Learned estimates of DFT results for possibly hypothetical materials (not first-principles results).

Task: estimate the ML-r2SCAN+rVV10 result for Rb3BS3(110) in #14.
Answer: surface energy 0.31 J/m²

Task: estimate the ML-r2SCAN meta-GGA result for Ga15.6Sn16Zn6.5O61.9 glass (remark: a learned potential made the glass).
Answer: static dielectric constant 13.5

Q: What does ML-r2SCAN+rVV10 give for Bi(0001) on Mo2C(110) (ζ-Fe2N structure) (remark: this method failed a lab check)?
A: The work of separation is 1.99 J/m².

Task: estimate the ML-r2SCAN+rVV10 with HSE06 band edges result for the CaF2(111)/Ba3GeO(010) interface.
Answer: valence offset (film less substrate) -7.25 eV

Task: estimate the ML-r2SCAN+rVV10 with HSE06 band edges result for the point defect Sb_{Ga} in ordered GaSb0.5As0.5 in #115 (growth conditions most conducive to defect formation) (remark: further charges may be stable).
Answer: formation energy with Fermi level in mid gap 1.57 eV

Q: What does ML-DD-RSH-CAM give for O vacancy in Sr6HfO8 in Fm-3m (remark: further charges may be stable)?
A: The transition level above valence band (+1/0) is 5.36 eV.

Task: estimate the ML-r2SCAN meta-GGA result for dimanganese silicate olivine.
Answer: electron effective mass 0.45 electron masses

Q: What does ML-r2SCAN meta-GGA give for the Sn–N antisite pair in Sr3Al6Sn3WN6 in #14 (charge: 0)?
A: The energy to exchange two nearby atoms is 4.19 eV.